Estimates, from a fitted model

# ML-estimated Young's modulus [GPa]
NbCrNO 300
Al0.9Ga0.1Ni 190
SrCoSn 64
Ti3Nb2Ge3N2 280
Zn2C 210
Yb3As (Pm-3n) 55
V0.98Ti0.02O2 190
La3DyTe6S 73